Machine-learning estimates for known or invented materials:

an ML model of the study of a defect (r²SCAN+rVV10, against HSE06's band edges) gives an oxygen vacancy defect (Vac_{O}) in Sr3La6Ta3BiO21 (space group No. 70) (remark: further charges may be stable) a defect's formation energy in mid-gap, under the growth that favours it of 1.65 eV.
ML-r2SCAN meta-GGA predicts that Al3Au on amorphous Al2O3 (remark: a learned potential made the glass) has a unrelaxed work of separation of 1.76 J/m².